Machine-learning estimates, not calculations

Task: estimate the surrogate r2SCAN+rVV10 result for La(111) bonded to B-terminated ScB₂(0001) (remark: this method has passed no lab check, and failed one on pairs that react).
Answer: interfacial work of separation 4.6 J m-2

Task: estimate the surrogate r2SCAN+rVV10 result for hexagonal WC(10-11) grown on rhombohedral KLaS₂(10-11) (remark: this method failed a lab check: work of separation).
Answer: interfacial work of separation 1.2 J m-2

Q: What does surrogate r2SCAN+rVV10 give for delafossite PtCoO₂(0001) grown on L21 Co₂FeAl(110)?
A: The interfacial work of separation is 5.7 J m-2.

Q: What does surrogate r2SCAN+rVV10 give for tetragonal PdS(110) grown on chalcopyrite ZnSnSb₂(110)?
A: The interfacial work of separation is 1 J m-2.

Q: What does surrogate r2SCAN+rVV10 give for hexagonal Zn(0001) grown on cubic Mo₃Ge(111)?
A: The interfacial work of separation is 3.2 J m-2.

Task: estimate the surrogate r2SCAN+rVV10 result for cubic NiAl(110) grown on cubic GaSb(110) (remark: this method failed a lab check: work of separation).
Answer: interfacial work of separation 1.4 J m-2

Q: What does surrogate r2SCAN+rVV10 give for hexagonal Be(0001) grown on A-type Nd₂O₃(0001) (remark: this method failed a lab check: work of separation)?
A: The interfacial work of separation is 1.4 J m-2.

Task: estimate the surrogate r2SCAN+rVV10 result for tetragonal FeGa₃(001) grown on rock-salt KF(100).
Answer: interfacial work of separation 0.4 J m-2

Q: What does surrogate r2SCAN+rVV10 give for hexagonal Ti(0001) grown on 6H SiC(0001)A (remark: this method failed a lab check: work of separation)?
A: The interfacial work of separation is 5.4 J m-2.

Q: What does surrogate r2SCAN+rVV10 give for P6/mmm YCo5(10-10) on R-3m PtCoO2(11-20)?
A: The interfacial work of separation is 3.2 J m-2.

Q: What does surrogate r2SCAN+rVV10 give for rock-salt LiI(100) grown on hexagonal Sc₂O₂S(0001)?
A: The interfacial work of separation is 0.3 J m-2.

Task: estimate the surrogate r2SCAN+rVV10 result for hexagonal HfB₂(11-20) grown on rock-salt KF(100) (remark: this method failed a lab check: work of separation).
Answer: interfacial work of separation 0.9 J m-2

Task: estimate the surrogate r2SCAN+rVV10 result for cubic RuAl(110) grown on hexagonal Ti₃Se₄(10-10).
Answer: interfacial work of separation 1.9 J m-2

Q: What does surrogate r2SCAN+rVV10 give for Pm-3m BaMoO3(110) on Fm-3m Al(100)?
A: The interfacial work of separation is 1.7 J m-2.

Q: What does surrogate r2SCAN+rVV10 give for CsCl-type HoHg(110) grown on tetragonal Nb₅Ge₃(110)?
A: The interfacial work of separation is 2.9 J m-2.

Q: What does surrogate r2SCAN+rVV10 give for Ta(110) bonded to SrMoO₃(110) (remark: this method has passed no lab check, and failed one on pairs that react)?
A: The interfacial work of separation is 3 J m-2.

Task: estimate the surrogate r2SCAN+rVV10 result for hexagonal TaSi₂(0001) grown on hexagonal K₃P(0001) (remark: this method failed a lab check: work of separation).
Answer: interfacial work of separation 0.6 J m-2

Task: estimate the surrogate r2SCAN+rVV10 result for CsCl-type ThTe(110) grown on rhombohedral La₄Ti₃O₁₂(10-14) (remark: this method failed a lab check: work of separation).
Answer: interfacial work of separation 1.6 J m-2

Q: What does surrogate r2SCAN+rVV10 give for hexagonal Pt₂Ge(10-10) grown on CsCl-type NdCd(110)?
A: The interfacial work of separation is 3.4 J m-2.

Task: estimate the surrogate r2SCAN+rVV10 result for Pd(001) on Ti2N(111) (anti-rutile structure) (remark: this method has passed no lab check, and failed one on pairs that react).
Answer: interfacial work of separation 4 J m-2

Task: estimate the surrogate r2SCAN+rVV10 result for hexagonal Ho(0001) grown on hexagonal FeSn(0001).
Answer: interfacial work of separation 3.2 J m-2

Task: estimate the surrogate r2SCAN+rVV10 result for B2 VTc(100) grown on tetragonal CsN₃(101) (remark: this method failed a lab check: work of separation).
Answer: interfacial work of separation 0.9 J m-2

Q: What does surrogate r2SCAN+rVV10 give for La(111) bonded to C-terminated WC(0001) (remark: this method has passed no lab check, and failed one on pairs that react)?
A: The interfacial work of separation is 5.3 J m-2.

Q: What does surrogate r2SCAN+rVV10 give for orthorhombic LaGaO₃(001) grown on orthorhombic MoO₃(100)?
A: The interfacial work of separation is 0.6 J m-2.

Q: What does surrogate r2SCAN+rVV10 give for tetragonal CdSnAs₂(100) grown on SnSe(010) (Cmcm)?
A: The interfacial work of separation is 0.3 J m-2.

Task: estimate the surrogate r2SCAN+rVV10 result for orthorhombic AlGaN₂(110) [wurtzite (10-10)] grown on rock-salt MgO(100).
Answer: interfacial work of separation 1.1 J m-2

Task: estimate the surrogate r2SCAN+rVV10 result for hexagonal MoC(10-10) grown on hexagonal ScTe(10-13).
Answer: interfacial work of separation 3.1 J m-2

Q: What does surrogate r2SCAN+rVV10 give for cubic LuMg(100) grown on cubic PdCu₃(110)?
A: The interfacial work of separation is 3.8 J m-2.

Task: estimate the surrogate r2SCAN+rVV10 result for tetragonal TiAl₃(001) grown on tetragonal ZnGeP₂(100) (remark: this method failed a lab check: work of separation).
Answer: interfacial work of separation 2.5 J m-2

Q: What does surrogate r2SCAN+rVV10 give for Pmmn Ag3Sn(100) on Pm-3m YAg(100)?
A: The interfacial work of separation is 2.4 J m-2.

Q: What does surrogate r2SCAN+rVV10 give for cubic YP(100) grown on cubic BaSnO₃(100) (remark: this method failed a lab check: work of separation)?
A: The interfacial work of separation is 2.1 J m-2.

Task: estimate the surrogate r2SCAN+rVV10 result for Pnma Cd2GeAs4(100) on R-3m KNdS2(0001).
Answer: interfacial work of separation 0.4 J m-2